These calculated values have been blurred a little, so none is exact.

Our approximate r²SCAN estimate of the (1+/0) defect level above the top of the valence band for Y_Al-N_O in α-Al2O3 is 0.8 eV.
For v_Ca-v_Ca in α-CaF2 (remark: the host may rearrange around v_Ca–v_Ca(-1); the host may rearrange around v_Ca–v_Ca(-2)), the approximate r²SCAN (1-/2-) defect level above the top of the valence band is about 0.57 eV.
Within approximate PBE0, the (3+/2+) defect level above the top of the valence band for Cu_i-C_O in low quartz (O2Si) (remark: C_O–Cu_i(+3) may not be converged; the host may rearrange around C_O–Cu_i(+3)) comes to 0.74 eV.
Next is C on N's site in Si2N2O (Cmc21), where approximate r²SCAN puts the (1+/0) defect level above the top of the valence band at -0.33 eV.
Approximate PBE0 | In on Hf's site next to Sn on Hf's site in monoclinic HfO2 (P21/c) | (1-/3-) defect level above the top of the valence band | 5.1 eV
For Ga_Sn-Al_Sn in rutile O2Sn (remark: the host may rearrange around Al_Sn–Ga_Sn(+1); a lower state of Al_Sn–Ga_Sn(+1) may be missing), the (1+/1-) defect level above the top of the valence band expected from approximate r²SCAN is about 0.03 eV.
Next is a v_O center in ferroelectric orthorhombic HfO2, where approximate r²SCAN puts the (1-/2-) defect level above the top of the valence band at 5.04 eV.
Approximate HSE predicts the (2+/0) defect level above the top of the valence band for Sc_Zr-Cl_O in monoclinic O2Zr to be 0.6 eV.
Here the (0/2-) defect level above the top of the valence band for v_N-S_N in zinc blende BN (remark: S_N–v_N(0) can rearrange into a lower defect; S_N–v_N(-2) can rearrange into a lower defect; S_N–v_N(-2) has rearranged away from the named sites; S_N–v_N can rearrange into a lower defect) is given by approximate HSE as about 4.55 eV.
When La on Hf's site in HfO2 (Pca21) (remark: the host may rearrange around La_Hf(+1)) is treated with approximate PBE0, the (1+/0) defect level above the top of the valence band is 1.0 eV.
The predicted (4-/5-) defect level above the top of the valence band for a Ta_Hf center in polar orthorhombic HfO2 (Pca2_1) (remark: some electrons of Ta_Hf(-4) may be the host's own; some electrons of Ta_Hf(-5) may be the host's own; Ta_Hf(-5) may not be converged), using approximate PBE0, is 6.24 eV.
Here the (0/1-) defect level above the top of the valence band for N_O-Mg_Sc in cubic O3Sc2 is given by approximate r²SCAN as 1.33 eV.
Approximate HSE | Cu_i-Mg_Al in α-Al2O3 (R-3c) (remark: Mg_Al–Cu_i(+2) can rearrange into a lower defect; Mg_Al–Cu_i can rearrange into a lower defect) | (2+/1+) defect level above the top of the valence band | about 0.87 eV
Next is v_F-O_F in alpha-CaF2, where approximate HSE puts the (0/1-) defect level above the top of the valence band at 8.01 eV.
Entry for a C_Si center in β-N4Si3 (remark: C_Si(-4) can rearrange into a lower defect; some electrons of C_Si(-4) may be the host's own; C_Si(-4) may not be converged): approximate r²SCAN (2-/4-) defect level above the top of the valence band = about 5.17 eV.
